Machine-learning estimates, not calculations

alpha-BeO, La replacing Be neighboring interstitial Cr (La_Be–Cr_i) | ML-estimated DFT-HSE06 | binding energy (positive if they attract) (La_Be(-1) + Cr_i(0) → La_Be–Cr_i(-1)): 2.66 eV
monoclinic HfO2, interstitial Cu neighboring interstitial K (Cu_i–K_i) | ML-predicted DFT-HSE06 | binding energy (positive if they attract) (Fermi level at the host's own trapped hole's level): -0.42 eV
3C-SiC in F-43m, B on C's site next to interstitial O | estimated DFT-HSE06 | binding energy (positive if they attract) (between neutral defects): 1.55 eV
alpha-Al2O3 in R-3c, Hf replacing Al neighboring interstitial Mn (Hf_Al–Mn_i) | ML-predicted DFT-HSE06 | binding energy (positive if they attract) (Hf_Al(-1) + Mn_i(-1) → Hf_Al–Mn_i(-2)): 1.25 eV
β-Ga2O3 in C2/m, Zr replacing Ga neighboring interstitial F (Zr_Ga–F_i) | ML-predicted DFT-HSE06 | binding energy (positive if they attract) (Zr_Ga(+1) + F_i(0) → Zr_Ga–F_i(+1)): 0.45 eV
hexagonal GeO2, Y replacing Ge neighboring interstitial F (Y_Ge–F_i) | ML-DFT-HSE06 (remark: shallow levels aren't counted) | transition level above valence band (+1/0): 1.03 eV
Ge in Fd-3m, Li migration by the vacancy mechanism, diamond-cubic, on Ge's site, paired with a vacancy of Ge, charge -2 | ML-estimated DFT-HSE06 | migration barrier: 1.29 eV
zinc-blende InP in F-43m, Ca on In's site next to F on P's site | ML-DFT-HSE06 | binding energy (positive if they attract) (Ca_In(-1) + F_P(0) → Ca_In–F_P(-1)): 1 eV
bixbyite Y2O3, Sc_i diffusion, charge state +3 | estimated DFT-r2SCAN | migration barrier: 1.73 eV
anatase (TiO2), O-site vacancy neighboring interstitial Cl (V_O–Cl_i) | ML-estimated DFT-HSE06 (remark: shallow levels aren't counted) | transition level above valence band (+3/+2): 2.43 eV
zinc-blende GaAs, Zr_i diffusion, charge state +4 | ML-predicted DFT-r2SCAN | migration barrier: 2.28 eV
c-Si, substitutional Bi neighboring interstitial Mn (Bi_Si–Mn_i) | surrogate DFT-HSE06 (remark: shallow levels aren't counted) | transition level above valence band (+2/+1): 0.63 eV
alpha-quartz SiO2 in P3221, vacancy of Si next to interstitial C | surrogate DFT-HSE06 (remark: shallow levels aren't counted) | transition level above valence band (-3/-4): 7.06 eV
wurtzite AlN, O_i diffusion, charge state +2 | ML-DFT-r2SCAN | migration barrier: 2.28 eV
MgO in Fm-3m, Fe on Mg's site next to K on Mg's site | surrogate DFT-HSE06 (remark: shallow levels aren't counted) | transition level above valence band (-1/-2): 6.44 eV
wurtzite GaN in P63mc, La on Ga's site next to Zr on Ga's site | surrogate DFT-HSE06 | binding energy (positive if they attract) (La_Ga(0) + Zr_Ga(+1) → La_Ga–Zr_Ga(+1)): 0.11 eV
ZnGaInO4 in P2/m, Na replacing In neighboring an O self-interstitial (Na_In–O_i), an ordered alloy | estimated DFT-HSE06 | binding energy (positive if they attract) (between neutral defects): 1.72 eV
ordered zinc-blende GaInAs2, Co_i diffusion, charge state +3 | estimated DFT-r2SCAN | migration barrier: 0.81 eV
bixbyite In2O3, Ge_i diffusion, charge state +2 | estimated DFT-r2SCAN | migration barrier: 1.42 eV
wurtzite ZnO in P6_3mc, Sc replacing Zn neighboring Te replacing O (ScZn–TeO) | ML-DFT-HSE06 | binding energy (positive if they attract) (Fermi level at the conduction band's bottom): 0.02 eV
zinc-blende AlAs in F-43m, Cl replacing As neighboring interstitial H (Cl_As–H_i) | ML-estimated DFT-HSE06 | binding energy (positive if they attract) (Fermi level at the conduction band's bottom): 0.71 eV
monoclinic ZrO2 in P2_1/c, interstitial Mn neighboring interstitial Ni (Mn_i–Ni_i) | surrogate DFT-HSE06 (remark: shallow levels aren't counted) | transition level below conduction band (+1/0): 1.66 eV